Estimates from a network trained on simulations for materials that may not exist (not calculations):

Cs₄PbFeO₆ in Amm2 by ML-HSE06 → electronic permittivity 3.46
Sn₄Ge₄Se₃S₃O₂ in P-1 by ML-r²SCAN and r²SCAN+rVV10 → electronic permittivity 10.6
Ta₂Pt₃Se₈ in P4/m by ML-r2SCAN → electronic permittivity 11.9
AgGa₃As₂Se₂ in P-4m2 by ML-r²SCANh → electronic permittivity 8.9
MgS₂ in Pa-3 by ML-HSE06 → electronic permittivity 4.88
RbLi₂Ga₂(AlO₃)₃ in P3m1 by ML-HSE06 → electronic permittivity 2.91
Ba₆La₂Ga₄O₁₅ in Cc by ML-r2SCAN → electronic permittivity by r2SCAN 3.82
C₄H₁₂N₁₄O₂ in P2₁/c by ML-HSE06 → electronic permittivity 2.70
MgSn₂O₃ in Pnma by ML-r2SCAN → electronic permittivity 6.63
Ba₅SiTe₆S in R-3m by ML-r²SCAN and r²SCAN+rVV10 → electronic permittivity 5.82
Gd₂Sc₃CuO₉ in P2₁ by ML-r²SCANh → electronic permittivity 5.11
BaCa₃GeN₄ in Cm by ML-HSE06 → electronic permittivity 5.29
SrLaFeMoO₆ in Pc by ML-HSE06, on the structure from r²SCAN+U → electronic permittivity 6.31
Rb2Na4Co2O5 in P321 by ML-HSE06 → electronic permittivity 3.01
Ni₃CuV₂O₉ in P6₃/m by ML-r²SCAN and HSE06 → electronic permittivity 4.50
Li₃Ca₂NbN₄ in P-3m1 by ML-r2SCAN → electronic permittivity by r2SCAN 5.54
CsFeO₂ in P2₁ by ML-r²SCANh → electronic permittivity 3.51
CaNi2O4 in P2/c by ML-r²SCAN+U and HSE06 → electronic permittivity 5.18
Cs₂AlP₃O₁₀ in P2₁/c by ML-HSE06 → electronic permittivity 2.31
SrGeAu₈O₁₂F₆ in P2/m by ML-HSE06 → electronic permittivity 4.04
Rb₄Re₂O₉ in C2 by ML-r2SCAN → electronic permittivity by r2SCAN 2.75
SrRuF₆ in P-1 by ML-HSE06 → electronic permittivity 2.61
Cs₂Sc(HVO₃)₂Cl in P-3m1 by ML-HSE06, on the structure from r²SCAN → electronic permittivity in HSE06 2.97
ScBiSe3 in P21/m by ML-r²SCAN and r²SCAN+rVV10 → electronic permittivity 9.8
Zn₂Ge₂As₃P in C2 by ML-r²SCANh → electronic permittivity 11.4
InPO₄ in C2/m by ML-r2SCAN → electronic permittivity 2.98
CuBe₃GaO₅ in P3m1 by ML-HSE06 → electronic permittivity 3.81
GeSi7N8 in P3m1 by ML-r2SCAN → electronic permittivity by r2SCAN 5.00
Cd₈Se₇S in F-43m by ML-r2SCAN → electronic permittivity by r2SCAN 6.44
VO₂F in P2₁/c by ML-HSE06 → electronic permittivity 3.72
YHO in F-43m by ML-HSE06 → electronic permittivity 4.15
MgNb2S6 in P-1 by ML-HSE06 → electronic permittivity 8.1